crystal & space group & theory & remark & result \\
\hline
(10$\bar{1}$2)-oriented SrZnTeS surface & P3m1, trigonal & ML-r²SCAN & - & E$_{vac}$ − E$_{VBM}$ 4.8 eV \\
(111)-oriented Fe$_{2}$CoIr surface & Fm$\bar{3}$m, cubic & ML-RPBE & - & adsorption energy of atomic hydrogen at the GGA-RPBE level -0.5 eV \\
Cd2Au2S3 & P-6m2 & ML-r²SCAN & - & estimated VBM–CBM gap 0.6 eV \\
YSc$_{0.25}$In$_{0.75}$O$_{3}$/BaTiO$_{3}$ heterojunction, coherently strained to (001)-oriented KTaO$_{3}$ & - & an ML model of a dielectric-dependent hybrid with spin–orbit coupling & this method failed a lab check & valence band step from BaTiO$_{3}$ to YSc$_{0.25}$In$_{0.75}$O$_{3}$ -0.3 eV \\